{"compound": "KYMnTe3", "space_group": "P3m1", "method": "ML-r²SCAN+rVV10", "predicted band gap with spin-orbit coupling [eV]": 1.30}
{"compound": "La2CrBi4", "space_group": "Pmma", "method": "ML-r²SCAN+rVV10", "predicted band gap with spin-orbit coupling [eV]": 0.00}
{"compound": "BaIn2Sb", "space_group": "P4mm", "method": "ML-HSE06 hybrid DFT", "predicted band gap with spin-orbit coupling [eV]": 0.00}
{"compound": "C2H8Cl2MnN4O2", "space_group": "Iba2", "method": "ML-HSE06 hybrid DFT", "predicted band gap with spin-orbit coupling [eV]": 5.15}
{"compound": "Au3Ti3Te8", "space_group": "R-3m", "method": "ML-r2SCAN meta-GGA", "predicted band gap with spin-orbit coupling [eV]": 0.00}
{"compound": "PdZnAs3", "space_group": "C2/m", "method": "ML-r²SCAN+rVV10", "predicted band gap with spin-orbit coupling [eV]": 0.00}
{"compound": "La2MgAuTe5", "space_group": "Cmc21", "method": "ML-r²SCAN+rVV10", "predicted band gap with spin-orbit coupling [eV]": 0.00}
{"compound": "TiNbCrSi3Ge", "space_group": "Imm2", "method": "ML-r2SCAN meta-GGA", "predicted band gap with spin-orbit coupling [eV]": 0.00}